Neither calculated nor measured, every value below is a machine-learned model's estimate of what the named method would find. Some random noise has been added.

With exchange and correlation described by ML-predicted HSE06, the defect-pair binding energy for the S_i defect next to one Co atom in an interstitial position in In0.5Ga0.5As, with In and Ga in alternate (001) planes (the real alloy is mostly random) (remark: all defects neutral) is about 1.0 eV.
The short answer is that the ML-predicted HSE06 neutral complex binding energy for substitutional Sb on the O site paired with Cr at an interstitial site at nearest-neighbour distance in Ga2O3 is 2.11 eV.
For the first-neighbour pair formed by an extra Hf atom between lattice sites and one P atom in place of a host O atom in Sc2O3 (remark: all defects neutral), the ML-predicted HSE06 defect-pair binding energy is about 4.57 eV.
Using ML-predicted HSE06, we find that the binding energy (cost of moving the two defects far apart, all species neutral) for substitutional Hf on the W site and Sb on the S sublattice in adjacent positions in the monolayer WS2 lattice is 0.85 eV.
ML-predicted HSE06 neutral-pair binding energy for GeO2 (P3121) with the Pt_i defect sitting right next to an interstitial Zn atom: 1.06 eV.
With ML-predicted HSE06, the pair binding energy (energy of the isolated neutral defects minus that of the neutral pair) for the Ta interstitial and F on the O sublattice in adjacent positions in the Ga2O3 lattice is -0.80 eV.
Estimated defect-defect binding energy for As substituting for Mo immediately neighbouring one As atom in place of a host Mo atom in monolayer MoS2 (remark: all defects neutral) (ML-predicted HSE06): 0.5 eV.
Next is one Mn atom in an interstitial position adjacent to the B_i defect in zinc-blende GaSb, where ML-predicted HSE06 puts the neutral-state binding energy at 2.8 eV.
